Estimated by a model fitted to DFT

ML-predicted r²SCAN+rVV10 gives Fm-3m Rh(111) on P-3m1 CaO2H2(0001) (remark: this method failed a lab check: work of separation) a W_sep of 0.57 J m⁻².
ML-predicted r²SCAN+rVV10 predicts that Mo₃Al₂C(110) on V(110) has a W_sep of 4.44 J m⁻².